These notes report only estimates from a machine-learned model of what the named methods would give, not calculations or measurements. Some random noise has been added.

Here the binding energy (positive if they attract) (between neutral defects) for interstitial Fe next to interstitial O in diamond-cubic Ge (Fd-3m) is given by ML-predicted hybrid DFT (HSE06) as 0.4 eV.
Note that the ML-predicted hybrid DFT (HSE06) binding energy of the complex for neutral defects (positive means attraction) for a defect pair of Se incorporated on the Ge sublattice and an O interstitial (Se_Ge–O_i) in zinc-blende Si0.5Ge0.5 (ordered arrangement of the alloy atoms) is 1.15 eV.
We consider an interstitial fluorine atom added to the Zn3V complex in diamond cubic Si (Fd-3m), for which the ML-predicted hybrid DFT (HSE06) trap binding energy (last interstitial only, all species neutral, positive if trapped) is about 3.1 eV.
Applied to a Fe–La defect pair (FeSi–LaSi) in zinc blende Si0.5Ge0.5 (alloy with ordered site occupancy), ML-predicted hybrid DFT (HSE06) gives the pairing energy for neutral defects (positive means attraction) as 1.18 eV.
If ML-predicted hybrid DFT (HSE06) is used for a Br-on-Ge substitution neighboring an interstitial H atom in zinc-blende Si0.5Ge0.5 (ordered alloy phase), the resulting E_bind (neutral defects, energy cost of separating the pair) is 1.9 eV.
ML-predicted hybrid DFT (HSE06) puts the interstitial binding energy (relative to the existing neutral cluster and a distant neutral interstitial, positive if bound) for Ge containing the aluminum interstitial attached to the dopant-decorated vacancy In2V at 3.4 eV.
The ML-predicted hybrid DFT (HSE06) value of the trap binding energy (last interstitial only, all species neutral, positive if trapped) for an extra carbon atom between lattice sites attached to a cluster of three N substituted next to a vacancy in diamond cubic Si is 1.5 eV.
